Estimated by a model fitted to DFT

* sapphire (Al2O3), F_O-N_i pair: ML-estimated HSE06 hybrid DFT association energy (F_O (q = +1) + N_i (q = 0) → (F_O-N_i) (q = +1), isolated defects minus complex) 0.3 eV
* 2H-WSe2, Re_W-C_i pair: ML-HSE06 hybrid DFT association energy (Re_W (q = 0) + C_i (q = 0) → (Re_W-C_i) (q = 0), isolated defects minus complex) 0.77 eV
* zinc-blende ZnS [F-43m], Al on Zn's site next to Sc on Zn's site: ML-predicted HSE06 hybrid DFT association energy (Fermi level at the conduction band minimum, isolated defects minus complex) 0.57 eV
* diamond cubic Si [Fd-3m, no. 227], Pt_Si-Be_i pair: estimated HSE06 hybrid DFT association energy (Pt_Si (q = 0) + Be_i (q = +1) → (Pt_Si-Be_i) (q = +1), isolated defects minus complex) 1.18 eV
* cubic In2O3, Hf_In-Co_i pair: estimated HSE06 hybrid DFT association energy (Hf_In (q = +1) + Co_i (q = +2) → (Hf_In-Co_i) (q = +3), isolated defects minus complex) -0.82 eV
* wurtzite AlN [P63mc], As on N's site next to Ni on Al's site: estimated HSE06 hybrid DFT association energy (As_N (q = +2) + Ni_Al (q = +1) → (As_N-Ni_Al) (q = +3), isolated defects minus complex) 2.36 eV
* h-BN [P63/mmc, no. 194], B_N-Mn_B pair: ML-estimated HSE06 hybrid DFT association energy (B_N (q = 0) + Mn_B (q = -1) → (B_N-Mn_B) (q = -1), isolated defects minus complex) 2.16 eV
* HfO2 [Pca21], P on O's site next to interstitial Cr: ML-predicted HSE06 hybrid DFT association energy (neutral pair from neutral constituents, isolated defects minus complex) 2.29 eV
* beta-Ga2O3 [C2/m, no. 12], Zn_Ga-Cr_i pair: ML-predicted HSE06 hybrid DFT association energy (neutral pair from neutral constituents, isolated defects minus complex) 3.55 eV
* 4H-SiC [P63mc], In on C's site next to N on C's site: ML-HSE06 hybrid DFT association energy (neutral pair from neutral constituents, isolated defects minus complex) 2.47 eV
* zincite (ZnO), Hf_Zn-Li_i pair: surrogate HSE06 hybrid DFT association energy (Hf_Zn (q = +2) + Li_i (q = +1) → (Hf_Zn-Li_i) (q = +3), isolated defects minus complex) -0.93 eV
* Si2N2O [Cmc21, no. 36], S_N-V_N pair: ML-predicted HSE06 hybrid DFT association energy (S_N (q = 0) + V_N (q = -1) → (S_N-V_N) (q = -1), isolated defects minus complex) 1.74 eV